# A fitted model's guesses for known or invented materials (not calculations)

- a-ZrO2-SiO2-Li2O (35.7 mol% SiO2 and 8.1 mol% Li2O, balance ZrO2): ML-r²SCAN+rVV10 (remark: a learned potential made the glass) ρ 4.05 g cm⁻³
- (120) Ag2MnGeS4 surface in Pna21, #33, from the bulk band edges: ML-r²SCAN+rVV10 E_vac − E_VBM 5.96 eV
- PtBi2 on ZnO(0001): ML-r²SCAN with HSE06 band edges (remark: this method failed a lab check) Schottky barrier to the conduction band -0.46 eV
- (100) Pr2Rh2Li surface in C2/c, #15: ML-r2SCAN meta-GGA work function 2.76 eV
- RaSr7W8O24 in P2: ML-r²SCAN+U effective mass of electrons 1.40 m_0
- ordered Hg0.5Cd0.5Te0.5Se0.5 in R3m, #160, lithium dopant on a mercury site: ML-HSE06 hybrid DFT (remark: further charges may be stable) (0/-) charge transition level above the VBM 0.02 eV
- RaZn2P2 in I4/mmm: an ML model of an optimally tuned hybrid with spin-orbit coupling predicted Eg 0.69 eV
- a-P2O5-ZnO (42.9 mol% P2O5, balance ZnO): ML-r2SCAN meta-GGA (remark: a learned potential made the glass) static relative permittivity 6.55
- a-HfO2 with a La3Hf overlayer: ML-r2SCAN meta-GGA (remark: a learned potential made the glass) unrelaxed work of adhesion 3.17 J/m²
- a-Si0.85Sc0.15OxNy (N/(N+O) = 0.35): ML-r2SCAN meta-GGA (remark: a learned potential made the glass) formation energy E_f -2.28 eV atom⁻¹
- AlZn3Ga3Co4 in I-43m, (110) surface: ML-r2SCAN meta-GGA surface energy per unit area 1.44 J/m²
- (100) MgSe surface in P42/mnm, #136: ML-r2SCAN meta-GGA surface energy per unit area 0.43 J/m²
- LiBiS2 in C2/c, #15: ML-r²SCAN and r²SCAN+rVV10 ε_inf 11.0
- Co4Sc13 in C2/m, #12: ML-r2SCAN meta-GGA compression modulus 70 GPa
- AsON in I212121, at 300 K: ML-r2SCAN meta-GGA κ_lat without phonon-isotope scattering 21.5 W/mK
- YRh2(111)/Li2Se(111) junction: ML-r²SCAN+rVV10 (remark: this method failed a lab check) work of separation (WoS) 1.21 J/m²
- NaZnVO4 in Cmcm, #63: ML-HSE06 hybrid DFT predicted Eg 4.70 eV
- Ba3SrSb2O9 in P-1: ML-r2SCAN meta-GGA ε_inf 3.60
- amorphous C57Y37H6 at 2.788 g/cm³: ML-r2SCAN meta-GGA (remark: a learned potential made the glass) static relative permittivity 17.2
- MgRhSi2 in P21/c: ML-r2SCAN meta-GGA formation enthalpy -0.50 eV atom⁻¹
- Ca2MoCrSi2C in Cm, #8: ML-r2SCAN meta-GGA compression modulus 85 GPa
- ZrOS in P213, #198, nitrogen dopant on an oxygen site: ML-HSE06 hybrid DFT (remark: further charges may be stable) (0/-) charge transition level above the VBM 0.68 eV
- 1L ZrNCl on a V(110) electrode: ML-r²SCAN+rVV10 rigid work of separation 1.02 J/m²
- Zr5Si6As4 in Cmm2: ML-r2SCAN meta-GGA predicted Eg 0.00 eV
- a-Al0.79Nb0.12Zr0.05Hf0.04O1.665: ML-r²SCAN+rVV10 (remark: a learned potential made the glass) modulus of elasticity in tension 152 GPa
- BaAs in P-62m, #189, sulfur dopant on an arsenic site, optimal growth conditions for forming the defect: ML-r²SCAN+rVV10 with HSE06 band edges (remark: further charges may be stable) E_form (EF at midgap) 0.82 eV
- CaYCuTe2F in Cmcm: ML-r²SCAN and r²SCAN+rVV10 static dielectric constant 17.4
- a-Ta0.7Al0.3O2.2 gate dielectric on 1L WS2: ML-r²SCAN with hybrid band edges (remark: a learned potential made the glass; this method failed a lab check) conduction-band edge of the insulator above that of the semiconductor 0.93 eV
- NiCd in Fd-3m, #227: ML-r²SCAN, quasi-harmonic to first order r2SCAN-calculated average linear thermal expansivity at room temperature 15.8 10⁻⁶/K
- P4H11FGe in I4/mmm: ML-r²SCAN+rVV10 effective mass of electrons 0.72 m_0
- ordered BaHf0.25Ti0.75O3 in I4mm, #107, barium interstitial migration, ion charge: 2, path: the easiest: ML-r²SCAN on a learned potential's paths Em 0.09 eV
- a-Al2O3-HfO2-SiO2 (29.2 mol% HfO2 and 16.9 mol% SiO2, balance Al2O3): ML-r²SCAN+rVV10 (remark: a learned potential made the glass) ρ 4.57 g cm⁻³